Estimated by a model fitted to DFT

## ZnO, As atom occupying an O lattice site next to a Na atom occupying a Zn lattice site (As$_{\mathrm{O}}$–Na$_{\mathrm{Zn}}$)
ML-estimated HSE06 results
remark: shallow levels aren't counted
transition level ε(+/0) measured down from the CBM: 1.5 eV

## polar orthorhombic HfO$_{2}$ (Pca2$_{1}$), W atom occupying a Hf lattice site next to an Y atom occupying a Hf lattice site (W$_{\mathrm{Hf}}$–Y$_{\mathrm{Hf}}$)
ML-estimated HSE06 results
remark: shallow levels aren't counted
transition level ε(+/0) measured down from the CBM: 2.9 eV

## monoclinic Ga$_{2}$O$_{3}$, Ta atom occupying a Ga lattice site next to a Ti atom occupying a Ga lattice site (Ta$_{\mathrm{Ga}}$–Ti$_{\mathrm{Ga}}$)
ML-estimated HSE06 results
remark: shallow levels aren't counted
transition level ε(3+/2+) measured down from the CBM: 1.36 eV

## alpha-quartz SiO$_{2}$, As atom occupying an O lattice site next to a C atom occupying a Si lattice site (As$_{\mathrm{O}}$–C$_{\mathrm{Si}}$)
ML-predicted HSE06 results
remark: shallow levels aren't counted
transition level ε(3+/2+) measured down from the CBM: 7.09 eV

## wurtzite GaN (P63mc), Ca on Ga's site next to Hf on Ga's site
ML-estimated HSE06 results
remark: shallow levels aren't counted
transition level ε(+/0) measured down from the CBM: 3.05 eV

## beta-Si$_{3}$N$_{4}$ (P6$_{3}$/m), Hf atom occupying a Si lattice site next to Be at an interstitial site (Hf$_{\mathrm{Si}}$–Be$_{\mathrm{i}}$)
ML-predicted HSE06 results
remark: shallow levels aren't counted
transition level ε(0/-) measured down from the CBM: 1.03 eV

## HfZrO$_{4}$ (Pc), Mn atom occupying a Hf lattice site next to a Zn atom occupying a Zr lattice site (Mn$_{\mathrm{Hf}}$–Zn$_{\mathrm{Zr}}$), ordered alloy structure
estimated HSE06 results
remark: shallow levels aren't counted
transition level ε(0/-) measured down from the CBM: 4.43 eV

## monoclinic ZrO$_{2}$ (P2$_{1}$/c), Cl atom occupying an O lattice site next to a P atom occupying an O lattice site (Cl$_{\mathrm{O}}$–P$_{\mathrm{O}}$)
ML-predicted HSE06 results
remark: shallow levels aren't counted
transition level ε(4+/2+) measured down from the CBM: 2.86 eV